Machine-learning estimates, not calculations

Within ML-HSE06, the Cu interstitial and one S atom in place of a host O atom on neighbouring sites in α-Al2O3 is found to have a binding energy (positive if they attract) (between neutral defects) of 0.75 eV. Sr in place of one Zn atom beside Si at a Zn site in ZnTe (F-43m) was studied in ML-predicted HSE06, where its binding energy (positive if they attract) (Fermi level at the conduction band's bottom) equals 0.28 eV. Within surrogate HSE06, a complex of substitutional calcium on the tungsten sublattice and a P_Se substitution in bulk 2H-WSe2 is found to have an association energy for Ca_W(0) + P_Se(-1) → Ca_W–P_Se(-1) of 0.56 eV. The Br_O-Hf_In pair in bixbyite In2O3 was studied in ML-estimated HSE06, where its stabilization energy of the pair in Br_O(+3) + Hf_In(+1) → Br_O–Hf_In(+4) equals -1.09 eV. Within surrogate HSE06, the Be_Sn-Sc_Sn pair in alpha-SnO (P4/nmm) is found to have a binding energy with pair and constituents neutral of 0.54 eV. The 1NN complex of Fe at a site normally held by Ga with a single Sb vacancy in zinc-blende GaSb (F-43m) was studied in ML-estimated HSE06, where its binding energy (positive if they attract) (Fe_Ga(-1) + v_Sb(+1) → Fe_Ga–v_Sb(0)) equals 0.72 eV. Tellurium in place of one oxygen atom beside gallium on the zinc site in wurtzite ZnO was studied in ML-predicted HSE06, where its neutral complex dissociation energy equals 0.05 eV. Within surrogate HSE06, Br in place of one O atom beside an Ag atom occupying a Mg site in MgO (Fm-3m) is found to have a binding energy (positive if they attract) (between neutral defects) of 5.23 eV.